Machine-learning estimates for known or invented materials.

silicon yttrium oxynitride glass (Y/(Si+Y) = 0.12, N/(N+O) = 0.71) by ML-r2SCAN meta-GGA (remark: a learned potential made the glass) -> ε(0) 9.2
BaIn3 (P63/mmc) by ML-r2SCAN meta-GGA -> E_form -0.45 eV atom⁻¹